Machine-learning estimates, not calculations

polar orthorhombic hafnia in No. 29, Fe replacing Hf neighboring the F interstitial (Fe_Hf–F_i)
functional: surrogate HSE06
binding energy of the complex for (Fe_Hf–F_i)^× formed from Fe_Hf^× + F_i^× (> 0 is attractive): 0.59 eV

monoclinic zirconium dioxide in No. 14, La replacing Zr neighboring a Zr vacancy (LaZr–VZr)
functional: estimated HSE06
binding energy of the complex for (La_Zr–V_Zr)′′′ formed from La_Zr′ + V_Zr′′ (> 0 is attractive): 0.65 eV

4H-silicon carbide, Ge replacing Si neighboring Zn replacing C (GeSi–ZnC)
functional: ML-predicted HSE06
binding energy of the complex for neutral defects (> 0 is attractive): 0.19 eV

sapphire (aluminum oxide), Ni replacing Al neighboring Zr replacing Al (NiAl–ZrAl)
functional: ML-estimated HSE06
binding energy of the complex for (Ni_Al–Zr_Al)′ formed from Ni_Al′ + Zr_Al^× (> 0 is attractive): 0.91 eV